Values estimated by a neural network for materials that may not exist (not first-principles results)

La3MgSb5 (P6_3/mcm)
functional: ML-r²SCAN
phonon-limited resistivity at 300 K: 56 μΩ cm

Ti8N5 (R-3m)
functional: ML-r²SCAN
phonon-limited resistivity at 300 K: 59 μΩ cm

Mo5GeB2 (I4/mcm)
functional: ML-r²SCAN
phonon-limited resistivity at 300 K: 42 μΩ cm

ScIr2 (Fd-3m)
functional: ML-r²SCAN
phonon-limited resistivity at 300 K: 100 μΩ cm

BiPd2Te2 (P63/mmc)
functional: ML-r²SCAN
phonon-limited resistivity at 300 K: 36 μΩ cm

Rh2WGa (P4/mmm)
functional: ML-r²SCAN
phonon-limited resistivity at 300 K: 11 μΩ cm

MgInSb (P4/nmm)
functional: ML-GGA-PBEsol
phonon-limited resistivity at 300 K: 47 μΩ cm

Tb7TiIn36Pt7 (I4/mmm)
functional: ML-r²SCAN
phonon-limited resistivity at 300 K: 35 μΩ cm

La5MgS8 (I-4)
functional: ML-PBEsol with spin–orbit coupling
phonon-limited resistivity at 300 K: 205 μΩ cm

Mg2NiGa6 (C2/m)
functional: ML-r²SCAN
phonon-limited resistivity at 300 K: 19 μΩ cm

NaTl2IrO6 (R3)
functional: ML-r²SCAN
phonon-limited resistivity at 300 K: 109 μΩ cm

Pd5InAl2 (I4/mmm)
functional: ML-PBEsol with spin–orbit coupling
phonon-limited resistivity at 300 K: 9 μΩ cm

MgZnGaAg5 (P1)
functional: ML-r²SCAN
phonon-limited resistivity at 300 K: 9 μΩ cm

Ga4Cu11PdRhSe8 (C2/c)
functional: ML-r²SCAN
phonon-limited resistivity at 300 K: 83 μΩ cm

Ba2CaGe2C2 (C2/m)
functional: ML-r²SCAN
phonon-limited resistivity at 300 K: 50 μΩ cm

RhIn2Sn (I-42d)
functional: ML-r²SCAN
phonon-limited resistivity at 300 K: 37 μΩ cm

YAgGe (P6_3mc)
functional: ML-r²SCAN
phonon-limited resistivity at 300 K: 47 μΩ cm

Tm5Co7Sb3As7 (R-3m)
functional: ML-r²SCAN
phonon-limited resistivity at 300 K: 69 μΩ cm

LaMgIn3 (I-4m2)
functional: ML-GGA-PBEsol
phonon-limited resistivity at 300 K: 35 μΩ cm

YbAg2Ga2 (I4/mmm)
functional: ML-r²SCAN
phonon-limited resistivity at 300 K: 13 μΩ cm

NbSGe (I4/mmm)
functional: ML-r²SCAN
phonon-limited resistivity at 300 K: 41 μΩ cm

MgGa6Al2 (Pmmn)
functional: ML-r²SCAN
phonon-limited resistivity at 300 K: 14 μΩ cm

LiV6Cu7 (C2/m)
functional: ML-GGA-PBEsol
phonon-limited resistivity at 300 K: 46 μΩ cm

Zn2SSi (F-43m)
functional: ML-GGA-PBEsol
phonon-limited resistivity at 300 K: 28 μΩ cm

Fe6AlGe (P4/mmm)
functional: ML-GGA-PBEsol
phonon-limited resistivity at 300 K: 22 μΩ cm

Ni6RuPt5 (P4/mmm)
functional: ML-r²SCAN
phonon-limited resistivity at 300 K: 9 μΩ cm

Zr7Nb4Cu3Ni8Sn6 (P4/nmm)
functional: ML-r²SCAN
phonon-limited resistivity at 300 K: 90 μΩ cm

Ti6AlIn2Mo3N15 (P2/c)
functional: ML-r²SCAN
phonon-limited resistivity at 300 K: 80 μΩ cm

Sc6SnS5 (C2/m)
functional: ML-r²SCAN
phonon-limited resistivity at 300 K: 40 μΩ cm

RhGa3 (I4/m)
functional: ML-r²SCAN
phonon-limited resistivity at 300 K: 74 μΩ cm

Eu (Cmce)
functional: ML-PBEsol with spin–orbit coupling
phonon-limited resistivity at 300 K: 50 μΩ cm

YIr (Pnma)
functional: ML-r²SCAN
phonon-limited resistivity at 300 K: 43 μΩ cm